Estimates, from a fitted model

# ML-estimated forbidden gap [eV]; ML-estimated Debye temperature [K]; ML-estimated bulk modulus K [GPa]
Ga₂Cd₅S₈: 2.68 231 52
SrIn₄Se₆: 1.62 191 40
MoS1.85Se0.15: 1.80 316 56
Al₁.₆Li₀.₅₅Te₂.₄₅: 2.45 193 28
Cs0.4Tl0.6Pb2Cl5: 3.95 139 21
ZnBe2Se3: 3.93 367 79
FeGa₂.₉₂Al₀.₀₈ (space group P4₂/mnm, tetragonal): 0.42 412 100
Sr₃Se₃BrO₈: 4.32 282 49